Surrogate-model predictions

Task: estimate the ML-estimated HSE06 result for Cl substituting for S and In on the Mo sublattice on neighbouring sites in 2H-MoS2.
Answer: fixed-charge binding energy for Cl_S(+1) + In_Mo(-1) → Cl_S–In_Mo(0) 0.89 eV

Task: estimate the ML-HSE06 result for the Ag_B-B_N complex in h-BN (P63/mmc).
Answer: pair binding energy for a Fermi level at mid-gap 3.17 eV

Task: estimate the ML-estimated HSE06 result for interstitial H as a nearest neighbour of Zr on the Ga sublattice in zinc-blende GaSb.
Answer: binding energy in the neutral charge state 1.25 eV

Q: What does ML-estimated r2SCAN give for interstitial S diffusion in InP (F-43m) (zinc-blende, charge +2)?
A: The migration barrier is 1.27 eV.

Task: estimate the ML-estimated HSE06 result for the Ga_N-Na_i complex in hexagonal GaN (remark: shallow levels aren't counted).
Answer: +2/+1 thermodynamic level (from VBM) 1.24 eV

Q: What does ML-estimated HSE06 give for substitutional phosphorus on the silicon sublattice paired with a palladium atom occupying a carbon site in 4H-SiC?
A: The energy gain upon P_Si(+1) + Pd_C(-2) → P_Si–Pd_C(-1) is 1.86 eV.

Q: What does surrogate HSE06 give for the 1NN complex of a single Sn atom replacing B with the Li_i defect in c-BAs?
A: The neutral binding energy is 0.16 eV.

Task: estimate the ML-estimated HSE06 result for P on Ga's site next to interstitial H in crystalline InGaZnO4, with Ga and Zn ordered in rows.
Answer: binding energy for P_Ga(+2) + H_i(+1) → P_Ga–H_i(+3) -0.42 eV

Task: estimate the ML-estimated HSE06 result for substitutional Y on the Si site as a nearest neighbour of a single Sn atom replacing Si in α-quartz SiO2 (remark: shallow levels aren't counted).
Answer: ε(0/-1) referenced to the valence band edge 2.28 eV

Q: What does ML-estimated HSE06 give for one C atom in an interstitial position and the Mn_Zn substitutional defect on neighbouring sites in wurtzite ZnO (P63mc)?
A: The binding energy (positive if they attract) (between neutral defects) is 0.67 eV.

Q: What does estimated HSE06 give for a nearest-neighbor pair of an extra, interstitial H atom and Nb on the Ga site in monoclinic Ga2O3?
A: The pair binding energy for a Fermi level at mid-gap is -0.64 eV.

Q: What does ML-HSE06 give for the nearest-neighbour configuration of the K_Zr substitutional defect and C occupying one O site in baddeleyite (ZrO2) (remark: shallow levels aren't counted)?
A: The +3/+1 level, VBM-referenced is 2.67 eV.

Q: What does ML-estimated HSE06 give for O at an interstitial site next to Ba occupying one Hf site in monoclinic HfO2 (P21/c)?
A: The binding energy (positive if they attract) (Ba_Hf(-2) + O_i(-2) → Ba_Hf–O_i(-4)) is 0.04 eV.

Q: What does surrogate HSE06 give for the La_W-Sb_W complex in bulk 2H-WSe2?
A: The binding energy (Fermi level at the conduction band's bottom) is -0.69 eV.

Q: What does ML-HSE06 give for one Fe atom in an interstitial position directly beside Pd substituting for Si in silicon?
A: The binding energy (Fermi level at the valence band's top) is 0.3 eV.

Q: What does ML-predicted HSE06 give for interstitial C atoms carrying total charge +2 in ZnSe (F-43m) (zinc-blende)?
A: The migration barrier is 1.04 eV.

Task: estimate the estimated HSE06 result for Br on the Te sublattice adjacent to the H_i defect in sphalerite-type CdTe (remark: shallow levels aren't counted).
Answer: transition level above valence band (+2/0) 0.88 eV

Task: estimate the estimated HSE06 result for a nearest-neighbor pair of a chromium interstitial and a Nb_Al substitution in rhombohedral LaAlO3.
Answer: binding energy (positive if they attract) (between neutral defects) 0.83 eV

Q: What does ML-predicted HSE06 give for a Ti_Al substitution paired with a C_i interstitial in wurtzite AlN?
A: The binding energy with pair and constituents neutral is 1.65 eV.

Q: What does estimated HSE06 give for the nearest-neighbour configuration of the Ga-on-Ca substitution and Zn on the Ca sublattice in fluorite CaF2?
A: The binding energy for Ga_Ca(+1) + Zn_Ca(+2) → Ga_Ca–Zn_Ca(+3) is -0.2 eV.

Task: estimate the ML-predicted r2SCAN result for As_Te bound to a nearest-neighbour Te vacancy carrying total charge +1 in ZnTe (zinc-blende).
Answer: rate-limiting migration barrier 1.56 eV

Task: estimate the ML-predicted HSE06 result for one Si atom in place of a host Sn atom paired with the Ga_Sn substitutional defect at nearest-neighbour distance in rutile SnO2.
Answer: binding energy (positive if they attract) (Fermi level at mid-gap) 0.12 eV

Q: What does ML-predicted HSE06 give for the K_Hf substitutional defect in the first coordination shell of the Ta_Hf substitutional defect in HfZrO4 (Pc) (an ordered alloy)?
A: The binding energy (Fermi level at the host's own trapped hole's level) is -0.02 eV.

Task: estimate the ML-estimated HSE06 result for cadmium in place of one magnesium atom paired with a fluorine atom at an interstitial site in B1 MgO (remark: shallow levels aren't counted).
Answer: position of the 0/-1 level above the VBM 1.47 eV